Parameter used for Cu3Cr2(SiO4)3 — ML-estimated bulk modulus B: 150 gigapascals
Among its properties, RbTaGeO₅ has an ML-estimated mean atomic volume of 15.21 Å³.
In Ag₂As the ML-estimated Debye temperature is 217 kelvin at room temperature.
ML-estimated ε_∞ [As3Se4] = 8.9
The room-temperature ML-estimated bandgap of Ga0.87Cu1.13Se2.05 comes to 1.57 eV.
In Na2Ge0.02Sn0.98CdS4 the ML-estimated energy gap is 2.48 electronvolts at room temperature.
At ambient conditions the ML-estimated band gap of Hg5H3Br2Cl5 is 3.63 electronvolts.
The ML-estimated bandgap of MgCuO₂ is 2.55 eV at ambient temperature.
KH₄CN₃ has an ML-estimated refractive index of approximately 1.7.
Pnma Mg1.8S0.2Si (ML-estimated direct band gap: 0.15 eV)
Students should remember that I41/a Cl4LiPr has an ML-estimated out-of-plane lattice constant of 7.06 ångströms.
Keep in mind that the ML-estimated atomic volume of Tb₂PdSi₂ is 20.0 Å³.
EuSi6N9 is characterized by a room-temperature ML-estimated heat conductivity of 11.3 W m⁻¹ K⁻¹.
BaSiSnPt₂S₆ | ML-estimated Debye temperature | 132 kelvin
In contrast, Gd₂As₃H₅O₁₀ has an ML-estimated linear thermal expansion coefficient of 22.2 ppm/K.
Slide 4: CaNa2Nb4O12 at a glance
ML-estimated bandgap: 3.35 eV